Within ML-r2SCAN+rVV10, Ti2N(111) with an Ir(001) overlayer (remark: this method failed a lab check) is found to have a work of separation (WoS) of 4.99 J m-2.

layered boron nitride-type BN(0001) with a Bi(0001) overlayer was studied in ML-r2SCAN+rVV10 (remark: this method failed a lab check), where its work of separation (WoS) equals 0.28 J m-2.